A fitted model's guesses for materials that may not exist (not first-principles results).

Compound	Space group	System	Method	Remark	Result
amorphous (ZnO)0.561(Nb2O5)0.134(SiO2)0.22(P2O5)0.085	-	-	ML-r2SCAN with HSE06's shift	a learned potential made the glass; this method failed a lab check	estimated Tauc-plot optical bandgap 4.50 eV
rhombohedral HfRe2 intermetallic	R-3m	(0001) face	ML-r²SCAN	-	work function 3.08 eV
TaTi3Te3S5	Immm	-	ML-r2SCAN+rVV10, quasi-harmonic to first order	-	r²SCAN orientation-averaged coefficient of linear thermal expansion at 300 K 15.8 ×10⁻⁶ K⁻¹
triclinic Zr3RuO8 (zirconium ruthenium oxide)	P-1	(21-1) face	ML-r²SCAN	-	IP 5.44 eV
monolayer PtS2 on TiSe2	-	-	ML-r2SCAN+rVV10 with HSE06 band edges	this method failed a lab check	Schottky barrier to the conduction band 1.18 eV
LiSrRhF6	P21/c	-	ML-r2SCAN+U	without LO-TO splitting	maximum zone-center phonon frequency (no LO-TO splitting) 593 cm-1
Ba2Sr2Ge2Te3Se3	R3m	(0001) surface	ML-r²SCAN	-	IP 5.37 eV
rhombohedral K7Ba8NaP8 (potassium barium sodium phosphide)	R-3m	-	ML-r2SCAN+rVV10	without LO-TO splitting	maximum zone-center phonon frequency (no LO-TO splitting) 234 cm-1
monoclinic GdSbO4	P21/c	-	ML-r²SCAN	-	formation energy from the elements -2.57 eV per atom
monoclinic Sn3AsP2	P21/m	-	ML-r²SCAN	-	ħω_p (r²SCAN) 5.44 eV
KNbO3(010) (Amm2)/YCrO3(001) (Pnma) junction	-	-	ML-r2SCAN+rVV10 with HSE06 band edges	-	VBO (film relative to the substrate) -1.33 eV
cubic MgSm2Te4 (magnesium samarium telluride)	Fd-3m	-	ML-r2SCAN+rVV10	4f levels left out	estimated bandgap energy 0.91 eV
tetragonal Tb4Zr9Al9Zn3Ge8Ir4	I4mm	-	ML-r²SCAN	-	G-modulus 75 GPa
triclinic Na8Li4W3O15 (sodium lithium tungsten oxide)	P-1	-	ML-r2SCAN+U	-	m_e* 6.4 m0
orthorhombic ZrGa6CoAg intermetallic	Pmc21	-	ML-r²SCAN	-	bulk modulus B_0 105 GPa
tetragonal Mn9Nb3Fe2W10 intermetallic	P4mm	-	ML-r²SCAN	-	estimated bandgap energy 0.00 eV